Surrogate-model predictions

Calculations on the vacancy-phosphorus pair (VO–PHf) in monoclinic hafnium oxide with estimated HSE (remark: shallow levels aren't counted) yield a transition level above valence band (0/-1) of 4.25 eV.

Calculations on Ti on Al's site next to interstitial F in θ-Al2O3 (C2/m) with ML-HSE (remark: shallow levels aren't counted) yield a transition level above valence band (0/-1) of 4.37 eV.

With ML-estimated HSE, we obtain for Ti on Zr's site next to interstitial Cu in monoclinic ZrO2 (P21/c) (remark: shallow levels aren't counted) a transition level above valence band (0/-1) of 4.76 eV.